Surrogate-model predictions

[surrogate HSE06] monoclinic HfO2 (space group P21/c), Y in place of one Hf atom beside substitutional Na on the Hf sublattice (remark: shallow levels aren't counted): E(0/-1) − E_VBM = 0.89 eV